# Predictions of a model fitted to DFT for real and hypothetical materials (not calculations)

crystalline Mo3VN4 on Al2O3, with 4.5 O/nm² at the interface / ML-r2SCAN meta-GGA (remark: a learned potential made the glass; this method failed a lab check) / eWF 5.35 eV
Ga3W on amorphous ZrO2 / ML-r2SCAN meta-GGA (remark: a learned potential made the glass; this method failed a lab check) / eWF 3.97 eV
crystalline Be on ZrO2 / ML-r2SCAN meta-GGA (remark: a learned potential made the glass; this method failed a lab check) / eWF 3.92 eV
crystalline Nb3TiC4 on HfO2, with 2 O/nm² at the interface / ML-r2SCAN meta-GGA (remark: a learned potential made the glass; this method failed a lab check) / eWF 5.13 eV
Fe3Ni on SiO2 / ML-r2SCAN meta-GGA (remark: a learned potential made the glass; this method failed a lab check) / eWF 4.21 eV
Lu3Ni on HfO2 / ML-r2SCAN meta-GGA (remark: a learned potential made the glass; this method failed a lab check) / eWF 3.30 eV
SrRu on HfO2 / ML-r2SCAN meta-GGA (remark: a learned potential made the glass; this method failed a lab check) / eWF 3.28 eV
Ti3Sr on HfO2 / ML-r2SCAN meta-GGA (remark: a learned potential made the glass; this method failed a lab check) / eWF 3.24 eV
MgBa on Al2O3 / ML-r2SCAN meta-GGA (remark: a learned potential made the glass; this method failed a lab check) / eWF 3.26 eV
NiAg on Al2O3 / ML-r2SCAN meta-GGA (remark: a learned potential made the glass; this method failed a lab check) / eWF 4.14 eV
ZrBa on Al2O3, with 4.5 O/nm² at the interface / ML-r2SCAN meta-GGA (remark: a learned potential made the glass; this method failed a lab check) / eWF 3.06 eV
crystalline Hf3TiN4 on HfO2, with 7 O/nm² at the interface / ML-r2SCAN meta-GGA (remark: a learned potential made the glass; this method failed a lab check) / eWF 4.50 eV
MnSi3 on HfSiO4 / ML-r2SCAN meta-GGA (remark: a learned potential made the glass; this method failed a lab check) / eWF 4.35 eV
Ca3Al on amorphous Al2O3 / ML-r2SCAN meta-GGA (remark: a learned potential made the glass; this method failed a lab check) / eWF 3.24 eV
crystalline Hf3WN4 on Al2O3 / ML-r2SCAN meta-GGA (remark: a learned potential made the glass; this method failed a lab check) / eWF 4.87 eV
crystalline TaZrN2 on amorphous HfO2 / ML-r2SCAN meta-GGA (remark: a learned potential made the glass; this method failed a lab check) / eWF 4.29 eV
crystalline ReTi on Al2O3 / ML-r2SCAN meta-GGA (remark: a learned potential made the glass; this method failed a lab check) / eWF 4.17 eV
Zn3Si on SiO2 / ML-r2SCAN meta-GGA (remark: a learned potential made the glass; this method failed a lab check) / eWF 4.10 eV
Bi3Sc on amorphous ZrO2 / ML-r2SCAN meta-GGA (remark: a learned potential made the glass; this method failed a lab check) / eWF 3.77 eV
Fe3W on Al2O3, with 4.5 O/nm² at the interface / ML-r2SCAN meta-GGA (remark: a learned potential made the glass; this method failed a lab check) / eWF 4.81 eV
largely disordered ReY on HfO2, with 2 O/nm² at the interface / ML-r2SCAN meta-GGA (remark: a learned potential made the glass; this method failed a lab check) / eWF 3.41 eV
Nb3Ga on ZrO2 / ML-r2SCAN meta-GGA (remark: a learned potential made the glass; this method failed a lab check) / eWF 3.98 eV
BiLu on amorphous SiO2 / ML-r2SCAN meta-GGA (remark: a learned potential made the glass; this method failed a lab check) / eWF 3.52 eV
crystalline PdRu on HfSiO4 / ML-r2SCAN meta-GGA (remark: a learned potential made the glass; this method failed a lab check) / eWF 5.08 eV
crystalline PdZn on amorphous HfSiO4 / ML-r2SCAN meta-GGA (remark: a learned potential made the glass; this method failed a lab check) / eWF 4.71 eV
crystalline Hf3MoN4 on HfO2 / ML-r2SCAN meta-GGA (remark: a learned potential made the glass; this method failed a lab check) / eWF 3.70 eV
Sb3Al on SiO2 / ML-r2SCAN meta-GGA (remark: a learned potential made the glass; this method failed a lab check) / eWF 4.11 eV
Mn3Si on amorphous ZrO2 / ML-r2SCAN meta-GGA (remark: a learned potential made the glass; this method failed a lab check) / eWF 4.19 eV
Pd3Mn on amorphous HfSiO4 / ML-r2SCAN meta-GGA (remark: a learned potential made the glass; this method failed a lab check) / eWF 4.90 eV
Bi3Re on amorphous SiO2 / ML-r2SCAN meta-GGA (remark: a learned potential made the glass; this method failed a lab check) / eWF 4.00 eV
Pb3Ca on SiO2 / ML-r2SCAN meta-GGA (remark: a learned potential made the glass; this method failed a lab check) / eWF 3.39 eV
Pb3Al on Al2O3 / ML-r2SCAN meta-GGA (remark: a learned potential made the glass; this method failed a lab check) / eWF 3.97 eV